At the ML-r2SCAN level, a dilute Ba impurity in Zr (space group P63/mmc) shows a ΔH_sol (elemental solute reference) of 2.4 eV.
According to ML-HSE06 + spin-orbit coupling, the GaAsP (6.25% P)/In0.125Al0.875As0.6875P0.3125 heterojunction on Al0.375Ga0.625As(110) (remark: this method failed a lab check) has an electron barrier from GaAs0.9375P0.0625 into In0.125Al0.875As0.6875P0.3125 of 0.1 eV.
According to ML-r2SCAN+rVV10, CsInBr4 (space group P212121) has an electron effective mass m* of 0.6 m_e.
At the ML-HSE06 level, NaLi2La4AuO9 (space group Fmm2) shows an optical dielectric constant of 4.2.
According to ML-r2SCAN, (Lu,V)O_x-inserted amorphous SiO2/HfO2 at a cation dose of 10.9×10¹⁴ cm⁻² (50% Lu, 50% V) (remark: a learned potential made the glass; this method failed a lab check; the HfO2 is largely crystalline) has a V_th shift of -0.12 V.
According to ML-r2SCAN, WRe2Co (space group Cmcm) has a ħω_p of 3.8 eV.
At the ML-r2SCAN+rVV10 level, the calcium aluminum selenide CaAl2Se4 (space group Cccm) shows a m_h of 0.8 m_e.
According to ML-r2SCAN, the bismuth titanium oxide Bi2TiO5 (space group Pnma) has a m_h of 1.8 m_e.